Estimated by a model fitted to DFT

Au(001) on 4H-structured SiC(11−20) by estimated r2SCAN+rVV10 (remark: this method failed its lab check) -> interfacial cleavage energy 2.33 J/m^2
PaN(100) grown on BAs(100) by estimated r2SCAN+rVV10 (remark: this method failed a lab check: work of separation) -> work of separation (WoS) 3.09 J/m^2
Pm-3m Ti3InN(100) on P21/c Ag2SiS3(001) by estimated r2SCAN+rVV10 (remark: this method failed a lab check: work of separation) -> work of separation (WoS) 1.83 J/m^2
PdGe(011) grown on WSi$_2$(101) by estimated r2SCAN+rVV10 -> work of separation (WoS) 2.2 J/m^2
Im-3m V(111) on P63mc Ru7B3(0001) by estimated r2SCAN+rVV10 -> work of separation (WoS) 6.19 J/m^2
TiSi(001) grown on CaCrO$_4$(100) by estimated r2SCAN+rVV10 (remark: this method failed a lab check: work of separation) -> work of separation (WoS) 1.58 J/m^2
TaS$_3$(10-1) grown on ZrTe(11-20) by estimated r2SCAN+rVV10 -> work of separation (WoS) 0.71 J/m^2
Pt(111) on ZnF$_2$(110) by estimated r2SCAN+rVV10 (remark: this method failed a lab check: a work of adhesion's change between two substrates) -> interfacial cleavage energy 0.64 J/m^2